Compound & Space group & System & Method & Remark & Result \\
\hline
melt-quenched amorphous Ta$_2$O$_5$-PbO-B$_2$O$_3$ (33.3 mol% PbO and 10.8 mol% B$_2$O$_3$, balance Ta$_2$O$_5$) & - & - & ML-r2SCAN+rVV10 & a learned potential made the glass & Young's modulus 65 GPa \\
Cu(001) in contact with Sn-ended Zr$_2$SnC(0001) & - & - & ML-r2SCAN+rVV10 & this method failed a lab check & interfacial work of separation 2.71 J/m^2 \\
amorphous SiO$_2$/HfO$_2$ stack with an oxide layer whose cations are 50% cerium and 50% polonium & - & - & ML-r2SCAN meta-GGA & a learned potential made the glass; this method failed a lab check; the HfO2 is largely crystalline & ΔV$_{th}$ -0.709 V \\
WSi$_2$(001)/Nb$_2$O$_5$(111) interface & - & - & ML-r2SCAN+rVV10 with HSE06 band edges & this method failed a lab check & n-type SBH 0.34 eV \\
monoclinic GaO$_5$Sc & #14 & - & ML-r2SCAN+U & - & effective mass of electrons 2.13 mₑ \\
BaIn2O4 & P21/c & Ce on In's site, in the growth that favours it most & ML-r2SCAN with HSE06 band edges & further charges may be stable & defect formation energy at mid-gap -0.92 eV \\
monoclinic CaO$_7$P$_2$Sr & #10 & calcium vacancy migration, ion charge: 2, path: the easiest & ML-r2SCAN on a learned potential's paths & - & migration energy barrier 1.50 eV \\
RbK2UCl6 & R3 & - & ML-HSE06 hybrid DFT & - & estimated bandgap 3.15 eV \\
rhombohedral CaMgSe$_2$ & #160 & at a temperature of 300 K & ML-r2SCAN+rVV10 & - & κ$_L$ (isotopically pure) 5.0 W/m·K \\
cubic MgSe & #205 & - & ML-r2SCAN meta-GGA & - & estimated bandgap 2.73 eV \\
rhombohedral Cu$_2$MnS$_8$V$_3$ & #160 & - & ML-r2SCAN+rVV10 & - & E$_f$ -0.95 eV/atom \\
β-Al$_{0.25}$In$_{0.25}$Ga$_{1.5}$O$_3$/β-AlIn$_{0.25}$Ga$_{0.75}$O$_3$ heterojunction on β-Al$_{0.25}$Ga$_{1.75}$O$_3$($\bar{2}$01) & - & - & an ML model of a dielectric-dependent hybrid with spin–orbit coupling & this method failed a lab check & valence band offset E$_v$(β-Al$_{0.25}$In$_{0.25}$Ga$_{1.5}$O$_3$) − E$_v$(β-AlIn$_{0.25}$Ga$_{0.75}$O$_3$) 0.18 eV \\
triclinic K$_2$Mg$_3$P$_2$S$_8$Sr$_9$Te$_{12}$ & #2 & - & ML-r2SCAN+rVV10 & - & E$_f$ -1.51 eV/atom \\
trigonal As$_2$LaLi$_2$Na & #164 & - & ML-r2SCAN meta-GGA & without LO-TO splitting & ω$_{max}$(Γ) 372 cm-1 \\
amorphous Mo84Si16 oxide & - & - & ML-r2SCAN+rVV10 & a learned potential made the glass & formation energy E$_f$ -2.32 eV/atom \\
cubic V & #217 & Al in dilute solid solution & ML-r2SCAN meta-GGA & - & solution energy E$_{sol}$ (elemental solute reference) -0.80 eV \\